| Compound | Space group | Method | Energy difference from the first conduction band to the next with the same spin [eV] |
|---|---|---|---|
| SrMn2O4 | Cmcm, No. 63 | ML-r2SCAN+U | 0.07 |
| Mn5SnO8 | C2, No. 5 | ML-r2SCAN+U | 0.77 |